ML estimates for materials that may not exist (not first-principles results):

Task: estimate the ML-PBEsol+U result for rhombohedral Pb₂ScNbO₆ [R3].
Answer: εs 77

Task: estimate the ML-r2SCAN result for Pt₃Zn/N-terminated diamond(110).
Answer: interfacial energy γ 5.07 J m-2